CaCuLaTe3 [P21/m] by ML-r²SCAN+rVV10 → conduction-band effective mass 0.46 mₑ